Estimates for ideal, clean interfaces

## TaNi<sub>3</sub>(010)/TiIr<sub>3</sub>(111) interface
ML-estimated r²SCAN+rVV10 results
work of separation: 5.16 J/m^2

## P-3m1 TiSe2(0001) on Pnnm FeAs2(101)
ML-estimated r²SCAN+rVV10 results
remark: this method failed a lab check: work of separation
work of separation: 0.8 J/m^2

## Ni<sub>5</sub>Ge<sub>3</sub>(110)/Zr<sub>3</sub>AlN(021) interface
ML-estimated r²SCAN+rVV10 results
work of separation: 3.86 J/m^2

## Fd-3m Pd13Te3(100) on Pm-3m ZrRh3(100)
ML-estimated r²SCAN+rVV10 results
work of separation: 3.93 J/m^2

## LaSb(100)/Te<sub>2</sub>SO<sub>7</sub>(010) interface
ML-estimated r²SCAN+rVV10 results
remark: this method failed a lab check: work of separation
work of separation: 0.41 J/m^2

## Ce(111) coating on Li-ended LiAlO<sub>2</sub>(101)
ML-estimated r²SCAN+rVV10 results
remark: this method failed a lab check: a work of adhesion's change between two substrates
work of separation: 1.14 J/m^2

## Ta<sub>2</sub>Ni(110)/Li(110) interface
ML-estimated r²SCAN+rVV10 results
work of separation: 2.3 J/m^2

## CoSn(0001)/PtIn<sub>2</sub>(111) interface
ML-estimated r²SCAN+rVV10 results
work of separation: 2.1 J/m^2

## Pt<sub>2</sub>B(0001)/Ti<sub>3</sub>Al(0001) interface
ML-estimated r²SCAN+rVV10 results
work of separation: 5.27 J/m^2

## monoclinic MoO<sub>2</sub>(10-1)/SrCl<sub>2</sub>(111) interface
ML-estimated r²SCAN+rVV10 results
remark: this method failed a lab check: work of separation
work of separation: 0.52 J/m^2

## Bi<sub>4</sub>Se<sub>3</sub>(0001)/MgO<sub>2</sub>H<sub>2</sub>(0001) interface
ML-estimated r²SCAN+rVV10 results
remark: this method failed a lab check: work of separation
work of separation: 0.25 J/m^2

## Hf<sub>2</sub>S(10-12)/Si(111) interface
ML-estimated r²SCAN+rVV10 results
remark: this method failed a lab check: work of separation
work of separation: 3.42 J/m^2

## Ti<sub>4</sub>O<sub>5</sub>(101)/AgScSe<sub>2</sub>(10-10) interface
ML-estimated r²SCAN+rVV10 results
remark: this method failed a lab check: work of separation
work of separation: 2.16 J/m^2

## CrSb(10-10)/Ag(100) interface
ML-estimated r²SCAN+rVV10 results
work of separation: 1.52 J/m^2

## R-3m PdCoO2(0001) on I4/mmm WSi2(101)
ML-estimated r²SCAN+rVV10 results
work of separation: 5.13 J/m^2

## NbIr<sub>3</sub>(111)/ZrIr<sub>3</sub>(100) interface
ML-estimated r²SCAN+rVV10 results
work of separation: 5.44 J/m^2

## Pm-3m ScAl3(110) on Fm-3m TbN(100)
ML-estimated r²SCAN+rVV10 results
remark: this method failed a lab check: work of separation
work of separation: 1.7 J/m^2

## Rh(111) coating on MgTiO<sub>3</sub>(0001)
ML-estimated r²SCAN+rVV10 results
remark: this method failed a lab check: a work of adhesion's change between two substrates
work of separation: 1.09 J/m^2

## hexagonal La(0001)/monoclinic MoO<sub>2</sub>(010) interface
ML-estimated r²SCAN+rVV10 results
work of separation: 2.98 J/m^2

## NbPd<sub>3</sub>(001)/Fe(110) interface
ML-estimated r²SCAN+rVV10 results
work of separation: 5.22 J/m^2

## InGaSb<sub>2</sub>(112) [zincblende (110)]/OsAl<sub>2</sub>(101) interface
ML-estimated r²SCAN+rVV10 results
work of separation: 1.92 J/m^2

## Nb<sub>5</sub>Se<sub>4</sub>(100)/MgWO<sub>4</sub>(010) interface
ML-estimated r²SCAN+rVV10 results
remark: this method failed a lab check: work of separation
work of separation: 0.2 J/m^2

## Pb(111) coating on Mo-ended Mo<sub>3</sub>Si(110)
ML-estimated r²SCAN+rVV10 results
remark: this method has passed no lab check, and failed one on pairs that react
work of separation: 2.52 J/m^2

## P63/mmc Tm(0001) on Cmc21 MoP2(010)
ML-estimated r²SCAN+rVV10 results
work of separation: 3.49 J/m^2